# Learned estimates of DFT results for materials that may not exist

Compound & Space group & System & Functional & Remark & (+1/0) thermodynamic transition level above the valence band edge [eV] \\
\hline
CsHoZnTe$_3$ & No. 63 & zirconium replacing holmium (Zr$_\text{Ho}$) & ML-r2SCAN+rVV10 with HSE06 band edges & further charges may be stable; 4f levels left out & 1.15 \\